At the ML-r²SCAN+rVV10 shifted to the HSE06 gap level, CrSbS3 [Pnma] shows a direct absorption onset at α = 10 μm⁻¹ of 2.4 eV.

At the ML-r²SCAN+U shifted to the HSE06 gap level, CrGeMoO6 [P42nm] shows a direct absorption onset at α = 10 μm⁻¹ of 2.9 eV.

According to ML-r²SCAN shifted to the HSE06 gap, Zn2BN2Br [C2/c] has a direct absorption onset at α = 10 μm⁻¹ of 5.3 eV.

According to ML-r²SCAN shifted to the HSE06 gap, Ca4KP2Br3 [R-3m] has a direct absorption onset at α = 10 μm⁻¹ of 3.2 eV.

At the ML-r²SCAN shifted to the HSE06 gap + SOC level, Rb3KPo2Cl12 [C2/m] shows a direct absorption onset at α = 10 μm⁻¹ of 3.2 eV.

At the ML-r²SCAN+rVV10 shifted to the HSE06 gap level, MoNCl3 [P-1] shows a direct absorption onset at α = 10 μm⁻¹ of 3.0 eV.

At the ML-r²SCAN shifted to the HSE06 gap level, EuAgP4O12 [P21/c] shows a direct absorption onset at α = 10 μm⁻¹ of 3.1 eV.

At the ML-r²SCAN+U shifted to the HSE06 gap level, NdTiS3 [Pnma] shows a direct absorption onset at α = 10 μm⁻¹ of 1.8 eV.

At the ML-r²SCAN+rVV10 shifted to the HSE06 gap level, Pt2GeS6 [P-1] shows a direct absorption onset at α = 10 μm⁻¹ of 2.5 eV.

At the ML-r²SCAN shifted to the HSE06 gap + SOC level, Cs2Ba(NO3)2Cl2 [I41/amd] shows a direct absorption onset at α = 10 μm⁻¹ of 5.8 eV.

At the ML-r²SCAN+rVV10 shifted to the HSE06 gap level, Rb5LiBr2Cl4 [P4/mmm] shows a direct absorption onset at α = 10 μm⁻¹ of 6.7 eV.

According to ML-r²SCAN shifted to the HSE06 gap, LiNO3 [Pnma] has a direct absorption onset at α = 10 μm⁻¹ of 6.3 eV.

At the ML-r²SCAN+U shifted to the HSE06 gap level, InCdNaF6 [P42nm] shows a direct absorption onset at α = 10 μm⁻¹ of 7.4 eV.

At the ML-r²SCAN+rVV10 shifted to the HSE06 gap level, AgLaSrSe2S [Cmcm] shows a direct absorption onset at α = 10 μm⁻¹ of 3.5 eV.

At the ML-r²SCAN shifted to the HSE06 gap level, GeSiON2 [Cm] shows a direct absorption onset at α = 10 μm⁻¹ of 6.7 eV.

At the ML-r²SCAN+rVV10 shifted to the HSE06 gap level, MgAl2Ga2NiTe8 [R-3m] shows a direct absorption onset at α = 10 μm⁻¹ of 2.1 eV.

At the ML-r²SCAN shifted to the HSE06 gap level, KTe2O6 [R-3m] shows a direct absorption onset at α = 10 μm⁻¹ of 2.2 eV.

At the ML-r²SCAN shifted to the HSE06 gap + SOC level, TlNa2NpO5 [Immm] shows a direct absorption onset at α = 10 μm⁻¹ of 3.8 eV.

At the ML-r²SCAN+rVV10 shifted to the HSE06 gap level, C5H9Cl3O2 [P21/m] shows a direct absorption onset at α = 10 μm⁻¹ of 7.1 eV.

According to ML-r²SCAN shifted to the HSE06 gap + SOC, Na2CuC2O6 [P21/c] has a direct absorption onset at α = 10 μm⁻¹ of 4.4 eV.

At the ML-r²SCAN shifted to the HSE06 gap level, BaTiSi2O7 [P4/mbm] shows a direct absorption onset at α = 10 μm⁻¹ of 6.0 eV.

According to ML-r²SCAN+U shifted to the HSE06 gap, Mn4TeF8 [P-1] has a direct absorption onset at α = 10 μm⁻¹ of 3.1 eV.

According to ML-r²SCAN shifted to the HSE06 gap, AgNaF3 [P21/c] has a direct absorption onset at α = 10 μm⁻¹ of 2.5 eV.

At the ML-r²SCAN+U shifted to the HSE06 gap level, CaGe2TiO6 [C2/c] shows a direct absorption onset at α = 10 μm⁻¹ of 3.3 eV.

At the ML-r²SCAN shifted to the HSE06 gap + SOC level, B22P4S2O [C2/m] shows a direct absorption onset at α = 10 μm⁻¹ of 4.1 eV.

According to ML-r²SCAN shifted to the HSE06 gap, LaCs3F6 [C2/m] has a direct absorption onset at α = 10 μm⁻¹ of 9.0 eV.

At the ML-r²SCAN shifted to the HSE06 gap level, PbY2ZrO6 [C2] shows a direct absorption onset at α = 10 μm⁻¹ of 4.9 eV.

At the ML-r²SCAN shifted to the HSE06 gap level, NpCu2Tl2Te4 [C2/m] shows a direct absorption onset at α = 10 μm⁻¹ of 1.5 eV.

At the ML-r²SCAN shifted to the HSE06 gap level, V4EuLiO12 [C2/c] shows a direct absorption onset at α = 10 μm⁻¹ of 4.3 eV.

According to ML-r²SCAN+rVV10 shifted to the HSE06 gap, IrC4H6S4 [C2/m] has a direct absorption onset at α = 10 μm⁻¹ of 1.7 eV.

At the ML-r²SCAN shifted to the HSE06 gap level, palmierite-type K2SrS2O8 shows a direct absorption onset at α = 10 μm⁻¹ of 9.0 eV.

At the ML-r²SCAN shifted to the HSE06 gap + SOC level, PbOHI [Pnma] shows a direct absorption onset at α = 10 μm⁻¹ of 3.4 eV.